None of the values below was calculated or measured; each is a machine-learned estimate of what the named method would yield. Some random noise has been added.

Note that the surrogate r2SCAN segregation energy (best interface site versus semiconductor bulk, negative values favour pile-up) for an extra Ta atom between lattice sites in the interfacial region of Pt/Si(110) (remark: an idealized interface) is about -2.8 eV.
What does surrogate HSE06 give for the association energy (energy released on pairing, with all species neutral) of the nearest-neighbour configuration of interstitial F and one P atom in place of a host O atom in rutile TiO2? 3.2 eV.
Within surrogate r2SCAN, the segregation energy (energy change on moving the dopant from inside the semiconductor to its most stable interface site) for the Au_i defect at an interface site in the Ni2Ga3/Ge(001) stack (remark: an idealized interface) comes to -2.4 eV.
For a complex of the vanadium interstitial and an interstitial Hf atom at nearest-neighbour separation in germanium (remark: all defects neutral), surrogate HSE06 gives the pairwise binding energy as about 1.96 eV.
For Na at an interstitial site bound to the Mg4V cluster in germanium, surrogate HSE06 gives the incremental binding energy (separate cluster and interstitial minus the combined complex, all neutral) as 1.16 eV.
Going by surrogate r2SCAN, the relaxed separation work for a film of Sn(100) on Co-ended FeSi-type CoSi(111) with Ti at 3/4 monolayer coverage at the interface (remark: not checked against measurements) should be 2.3 J/m2.
The relaxed interfacial work of separation for CuPd(110) deposited over 10.8 Mn atoms per square nanometre on rutile-type MgF2(101) (remark: this method failed a lab check: a work of adhesion's change between two substrates), according to surrogate r2SCAN+rVV10, is 1.0 J/m2.
The surrogate r2SCAN+rVV10 data give the relaxed adhesion energy (work per area to split the interface, minimized over which surface keeps the impurity) for Ni(111) on rutile-type SnO2(100) with Cl at 0.29 monolayer coverage trapped beneath the film (remark: this method failed a lab check: a work of adhesion's change between two substrates) as 0.4 J/m2.
In surrogate r2SCAN, the relaxed interfacial work of separation associated with Pd(001) on rutile-type RuO2(110) with 1.1e15 atoms/cm² of S between them (remark: not checked against measurements) is 0.46 J/m².
For the binding energy (energy released when two neutral defects form a neutral pair) for the Mo adatom directly beside one H atom in place of a host S atom in monolayer WS2, the surrogate HSE06 value is 2.6 eV.
We report the surrogate r2SCAN+rVV10 relaxed work of adhesion for MgWO4(010) (wolframite structure) coated with Ir(111), with C at 0.15 monolayer coverage at the boundary (remark: this method failed a lab check: a work of adhesion's change between two substrates) as 0.47 J/m2.
In surrogate r2SCAN, the interface segregation energy associated with Te on a host lattice site at the YS/Si(111) interface (remark: an idealized interface) is -1.87 eV.
Next is a pair of adjacent defects in SiGe, ordered as zinc blende (the real alloy is random) comprising Ru at an interstitial site and one H atom in place of a host Ge atom (remark: all defects neutral), where surrogate HSE06 puts the binding energy at 3.4 eV.
Next is a single Zn interstitial as a nearest neighbour of Sn on a host lattice site in Ge, where surrogate HSE06 puts the pairing energy (isolated neutral defects minus neutral pair, positive if bound) at 0.3 eV.
The neutral-state binding energy that surrogate HSE06 assigns to the H interstitial adjacent to Ag substituting for In in zinc-blende InP is 2.0 eV.
System: monolayer MoTe2 containing Y on the Te sublattice and a single In atom replacing Te as nearest neighbours; functional: surrogate HSE06; binding energy (neutral pair relative to its separate neutral parts, positive if bound): 1.06 eV.
The short answer is that the surrogate r2SCAN segregation energy (energy change on moving the dopant from inside the semiconductor to its most stable interface site) for Zn on the Si sublattice at the plane of contact between Re and Si(001) (remark: an idealized interface) is about -1.9 eV.
